monoclinic ZnGaSnAs3 in P2_1, monoclinic
functional: ML-r2SCAN+rVV10
estimated E_gap: 0.53 eV

monoclinic Ba9Zr5Sn4N18 in C2/m, monoclinic, (110) slab
functional: ML-r2SCAN+rVV10
surface energy per unit area: 1.08 J/m²